ML estimates for real and hypothetical materials (not simulated directly).

KTaxNb1−xO3 (x = 0.5)–La0.5Y0.5Ga0.25Sc0.75O3 heterointerface, coherently strained to (001)-oriented SrTiO3
functional: an ML model of a dielectric-dependent hybrid + spin-orbit coupling
remark: this method failed a lab check
band offset CBM(La0.5Y0.5Ga0.25Sc0.75O3) − CBM(KTa0.5Nb0.5O3): 3.3 eV

LaInO3–PbTiO3 heterointerface, coherently strained to (001)-oriented BaSnO3
functional: an ML model of a dielectric-dependent hybrid + spin-orbit coupling
remark: this method failed a lab check
band offset CBM(PbTiO3) − CBM(LaInO3): -1.5 eV

β-Al0.75In0.25GaO3/β-Al1.5In0.5O3 on β-Al1.25Ga0.75O3(010)
functional: an ML model of a dielectric-dependent hybrid + spin-orbit coupling
remark: this method failed a lab check
band offset CBM(β-Al1.5In0.5O3) − CBM(β-Al0.75In0.25GaO3): 0.3 eV

PbHfO3–LaScxY1−xO3 (x = 0.75) heterointerface, coherently strained to (001)-oriented PbHf0.75Ti0.25O3
functional: an ML model of a dielectric-dependent hybrid + spin-orbit coupling
remark: this method failed a lab check
band offset CBM(LaSc0.75Y0.25O3) − CBM(PbHfO3): 2.1 eV

Ba0.5Sr0.5Zr0.25Hf0.75O3–BiScO3 heterointerface, coherently strained to (001)-oriented NdScO3
functional: an ML model of a dielectric-dependent hybrid + spin-orbit coupling
remark: this method failed a lab check
band offset CBM(BiScO3) − CBM(Ba0.5Sr0.5Zr0.25Hf0.75O3): -1.1 eV

Sr0.5Pb0.5Ti0.25Ge0.75O3–La0.5Bi0.5Al0.25Sc0.75O3 heterointerface, coherently strained to (001)-oriented NdScO3
functional: an ML model of a dielectric-dependent hybrid + spin-orbit coupling
remark: this method failed a lab check
band offset CBM(La0.5Bi0.5Al0.25Sc0.75O3) − CBM(Sr0.5Pb0.5Ti0.25Ge0.75O3): 0.8 eV

CaZr0.25Hf0.75O3/SrSnO3 on SrTiO3(001)
functional: an ML model of a dielectric-dependent hybrid + spin-orbit coupling
remark: this method failed a lab check
band offset CBM(SrSnO3) − CBM(CaZr0.25Hf0.75O3): -2.2 eV

SrHfxTi1−xO3 (x = 0.5)–LaScO3 heterointerface, coherently strained to (001)-oriented LaInO3
functional: an ML model of a dielectric-dependent hybrid + spin-orbit coupling
remark: this method failed a lab check
band offset CBM(LaScO3) − CBM(SrHf0.5Ti0.5O3): 1.6 eV

KNbxSb1−xO3 (x = 0.25)–PbTiO3 heterointerface, coherently strained to (001)-oriented La0.5Y0.5Sc0.75Lu0.25O3
functional: an ML model of a dielectric-dependent hybrid + spin-orbit coupling
remark: this method failed a lab check
band offset CBM(PbTiO3) − CBM(KNb0.25Sb0.75O3): 1.0 eV

BaZrxTi1−xO3 (x = 0.75)–AgNbO3 heterointerface, coherently strained to (001)-oriented BiSc0.75Lu0.25O3
functional: an ML model of a dielectric-dependent hybrid + spin-orbit coupling
remark: this method failed a lab check
band offset CBM(AgNbO3) − CBM(BaZr0.75Ti0.25O3): -1.2 eV

β-AlxIn1−xGaO3 (x = 0.5)–β-(AlxGa1−x)2O3 (x = 0.125) heterointerface, coherently strained to (−201)-oriented β-Al1.25Ga0.75O3
functional: an ML model of a dielectric-dependent hybrid + spin-orbit coupling
remark: this method failed a lab check
band offset CBM(β-Al0.25Ga1.75O3) − CBM(β-Al0.5In0.5GaO3): 0.2 eV

LaGaxY1−xO3 (x = 0.25)–AgNbO3 heterointerface, coherently strained to (001)-oriented SrHf0.5Ge0.5O3
functional: an ML model of a dielectric-dependent hybrid + spin-orbit coupling
remark: this method failed a lab check
band offset CBM(AgNbO3) − CBM(LaGa0.25Y0.75O3): -3.5 eV

YInO3–BiInxY1−xO3 (x = 0.5) heterointerface, coherently strained to (001)-oriented PbZr0.75Sn0.25O3
functional: an ML model of a dielectric-dependent hybrid + spin-orbit coupling
remark: this method failed a lab check
band offset CBM(BiIn0.5Y0.5O3) − CBM(YInO3): -0.2 eV

KNbO3/PbTiO3 on CaHfO3(001)
functional: an ML model of a dielectric-dependent hybrid + spin-orbit coupling
remark: this method failed a lab check
band offset CBM(PbTiO3) − CBM(KNbO3): 0.4 eV

KTaO3–LaxY1−xScO3 (x = 0.5) heterointerface, coherently strained to (001)-oriented SrGeO3
functional: an ML model of a dielectric-dependent hybrid + spin-orbit coupling
remark: this method failed a lab check
band offset CBM(La0.5Y0.5ScO3) − CBM(KTaO3): 2.7 eV

SrSnO3–SrZrxSn1−xO3 (x = 0.5) heterointerface, coherently strained to (001)-oriented BaSnO3
functional: an ML model of a dielectric-dependent hybrid + spin-orbit coupling
remark: this method failed a lab check
band offset CBM(SrZr0.5Sn0.5O3) − CBM(SrSnO3): 2.6 eV